Estimates for ideal, clean interfaces

YGa$_2$(10$\bar{1}$1)/Ag$_3$Sn(100) by ML-estimated r2SCAN+rVV10 -> work of separation 1.8 J/m²
F-43m GaAs(100) on Fm-3m Li2Te(111) by ML-estimated r2SCAN+rVV10 -> work of separation 0.52 J/m²
AgMg(110)/TiSi-terminated Ti$_5$Si$_3$(0001) interface by ML-estimated r2SCAN+rVV10 (remark: this method has passed no lab check, and failed one on pairs that react) -> work of separation 2.15 J/m²
Pm-3m AuZn(110) on P4/mmm CoPt(001) by ML-estimated r2SCAN+rVV10 -> work of separation 3.87 J/m²
Ir(111) on BeAl2O4(101) (olivine structure) by ML-estimated r2SCAN+rVV10 (remark: this method failed a lab check: a work of adhesion's change between two substrates) -> work of separation 1.27 J/m²
CoPt(100)/Pt$_5$Se$_4$(001) by ML-estimated r2SCAN+rVV10 -> work of separation 2.41 J/m²
Mg(0001)/SrMg$_2$Bi$_2$(0001) by ML-estimated r2SCAN+rVV10 (remark: this method failed a lab check: work of separation) -> work of separation 0.74 J/m²
Nb$_2$B$_3$(010)/Y$_6$WO$_{12}$(01$\bar{1}$2) by ML-estimated r2SCAN+rVV10 (remark: this method failed a lab check: work of separation) -> work of separation 1.74 J/m²
Ni$_5$Ge$_3$(100)/RbDyO$_2$(0001) by ML-estimated r2SCAN+rVV10 (remark: this method failed a lab check: work of separation) -> work of separation 0.63 J/m²
I4/m Ti5Te4(110) on C2/m SrBi2O4(100) by ML-estimated r2SCAN+rVV10 (remark: this method failed a lab check: work of separation) -> work of separation 0.32 J/m²
TiAlN$_2$(001) [rock salt (100)]/Ba$_2$Nb$_5$O$_9$(001) by ML-estimated r2SCAN+rVV10 -> work of separation 3.18 J/m²
PdCoO$_2$(01$\bar{1}$2)/BaBiO$_3$(111) by ML-estimated r2SCAN+rVV10 (remark: this method failed a lab check: work of separation) -> work of separation 1.41 J/m²
TiSi(210)/NiSi(011) by ML-estimated r2SCAN+rVV10 -> work of separation 2.87 J/m²
Pt$_3$Te$_4$(0001)/Cd(0001) by ML-estimated r2SCAN+rVV10 -> work of separation 0.66 J/m²
Cu(110)/cubic ZnS(110) by ML-estimated r2SCAN+rVV10 (remark: this method failed a lab check: work of separation) -> work of separation 1.29 J/m²
Pm-3m TbZn(110) on Ibam Ba2ZnAs2(010) by ML-estimated r2SCAN+rVV10 (remark: this method failed a lab check: work of separation) -> work of separation 1.06 J/m²
SrRuO$_3$(100)/LaRu$_2$(110) by ML-estimated r2SCAN+rVV10 -> work of separation 3.46 J/m²
Ba(110)/V$_2$C(110) interface by ML-estimated r2SCAN+rVV10 (remark: this method has passed no lab check, and failed one on pairs that react) -> work of separation 1.98 J/m²
OsAl$_2$(001)/hexagonal MoTe$_2$(0001) by ML-estimated r2SCAN+rVV10 -> work of separation 0.94 J/m²
RuO$_2$(100)/CaO$_2$(001) by ML-estimated r2SCAN+rVV10 (remark: this method failed a lab check: work of separation) -> work of separation 0.66 J/m²
W(110)/W$_2$B(101) interface by ML-estimated r2SCAN+rVV10 (remark: this method has passed no lab check, and failed one on pairs that react) -> work of separation 5.7 J/m²
I4/mmm Sr4As2O(001) on R-3c InBO3(10-14) by ML-estimated r2SCAN+rVV10 -> work of separation 1.16 J/m²
Fm-3m Au(100) on P2/c MgWO4(110) by ML-estimated r2SCAN+rVV10 (remark: this method failed a lab check: work of separation) -> work of separation 0.48 J/m²
Fd-3m ZnAl2O4(100) on I-42d ZnSiAs2(100) by ML-estimated r2SCAN+rVV10 -> work of separation 1.11 J/m²
MoN(10$\bar{1}$0)/Au(100) by ML-estimated r2SCAN+rVV10 -> work of separation 2.34 J/m²
HoTl(110)/CoF$_2$(110) by ML-estimated r2SCAN+rVV10 (remark: this method failed a lab check: work of separation) -> work of separation 2.15 J/m²
FeNi$_3$(100)/Ti$_3$O(10$\bar{1}$0) by ML-estimated r2SCAN+rVV10 -> work of separation 4.72 J/m²
MnPd(110)/BaTi$_2$O$_5$(10$\bar{1}$) by ML-estimated r2SCAN+rVV10 (remark: this method failed a lab check: work of separation) -> work of separation 1.42 J/m²
PtCoO$_2$(11$\bar{2}$0)/TaN(10$\bar{1}$0) [P$\bar{6}$m2] by ML-estimated r2SCAN+rVV10 -> work of separation 1.95 J/m²
AuZn(100)/CoSn$_2$(110) by ML-estimated r2SCAN+rVV10 -> work of separation 2.25 J/m²
ZnSiO$_3$(100)/RuAs$_2$(010) by ML-estimated r2SCAN+rVV10 -> work of separation 0.83 J/m²
Ca$_2$SiO$_4$(100)/CdSnAs$_2$(110) by ML-estimated r2SCAN+rVV10 -> work of separation 0.53 J/m²